Predictions of a model fitted to DFT for materials that may not exist.

When an In$_{0.375}$Al$_{0.625}$Sb/In$_{0.875}$Ga$_{0.125}$As$_{0.8125}$Sb$_{0.1875}$ heterostructure, (110) orientation, at the in-plane lattice constant of InAs is calculated with ML-HSE06 + SOC (remark: this method failed a lab check), the conduction-band edge of the second layer above that of the first layer is -1.19 eV. We ran ML-HSE06 + SOC on a GaAs/Al$_{0.125}$Ga$_{0.875}$As$_{0.5625}$Sb$_{0.4375}$ heterostructure, (001) orientation, at the in-plane lattice constant of In$_{0.5}$Ga$_{0.5}$P (remark: this method failed a lab check) and found that its conduction-band edge of the second layer above that of the first layer is 0.25 eV.